ScTiSi (P4/nmm) was studied in ML-r2SCAN, where its absorption cross section per unit volume of a small sphere in water from 700 to 1350 nm equals 5.47 μm²/μm³.